Machine-learning estimates for possibly hypothetical materials (not calculations).

## Pd(111)/ML SnSe junction
ML-r2SCAN+rVV10 results
unrelaxed interfacial cleavage energy: 1.95 J/m²

## crystalline IrAuN2 on amorphous HfO2
ML-DFT-r2SCAN results
remark: a learned potential made the glass; this method failed a lab check
effective work function: 4.72 eV

## Ca₂MgHgS₄ (I-42m, tetragonal)
ML-GW (G0W0@r2SCAN) results
predicted band gap: 3.49 eV

## BaPr₃Cu₄ (P3m1, trigonal)
ML-DFT-r2SCAN results
ωp: 2.79 eV